A fitted model's guesses (not simulated directly):

Compound, Space group, Method, Hole density of states mass [m_e]
Sn₂₂H₂₈N₄O₆, P1̄, ML-r2SCAN+rVV10, 2.0
InNiDy₃S₇, P6₃, ML-r²SCAN, 4
Li2KInBr4, P-6, ML-r2SCAN+rVV10, 3.5
KLiAg2Cl4, I222, ML-r2SCAN+rVV10, 0.8
Fe₆CrMnLa₃Sr₃O₂₀, P2, ML-r2SCAN+U, 2.7
CrRb₂AsO₄, C2/m, ML-r²SCAN, 10
C₁₀H₁₂P₈S₂Zn, P2₁, ML-r2SCAN+rVV10, 6
HfCa₂S₄, Pbam, ML-r2SCAN+rVV10, 1.1
Ba2FeNpO6, I4/mmm, ML-r2SCAN+U, 6
InFeCuO₄, Cm, ML-r2SCAN+U, 6
V₂Ba₂SrO₈, R3̄, ML-r²SCAN, 13
Ge₈B₇SbO₂₀, P1, ML-r²SCAN, 5
B₁₈H₁₈Br₂N₂O₂, P1̄, ML-r2SCAN+rVV10, 10
CeEu3Mn2Br8Cl6, R-3m, ML-r2SCAN+U+rVV10, 27
CeTlCs₂Cl₆, Fm3̄m, ML-r2SCAN+U, 26
O₅H₃AgN₆, P2₁/c, ML-r2SCAN+rVV10, 9
NiCoV₇MgP₄O₂₆, P1̄, ML-r2SCAN+U, 10
C₁₀H₁₂O₂S₄W, P1̄, ML-r2SCAN+rVV10, 6
NaTiO₅P, Pnma, ML-r²SCAN, 6
TcRb₂Br₄F₂, C2/m, ML-r2SCAN+rVV10, 4
C₅H₄FNO, Fdd2, ML-r2SCAN+rVV10, 10
cubic elpasolite HoNaRb₂F₆, -, ML-r²SCAN, 28
InAuTe₂, P1̄, ML-r2SCAN+rVV10, 1.2
ordered Cs₀.₈₇₅Rb₀.₁₂₅MnIn₀.₈₇₅Ga₀.₁₂₅Cl₄, P2₁/m, ML-r2SCAN+U+rVV10, 4
CuSrCdO₃, C2/m, ML-r²SCAN, 3.5
RbTlW2O8, P-3m1, ML-r2SCAN+U, 11
ordered CsLiSnS₃, C2/m, ML-r2SCAN+rVV10, 4
Hg₃Cs₂Ge₂S₈, P1̄, ML-r2SCAN+rVV10, 3.1
MgLi₃Cs₃Br₈, R3̄m, ML-r2SCAN+rVV10, 6
RhBiV₂Mg₂O₁₀, Pm, ML-r²SCAN, 6
ClF·HF, P21/m, ML-r²SCAN, 7
K2Te2PdI8Br6, C2/m, ML-r2SCAN+rVV10, 2.7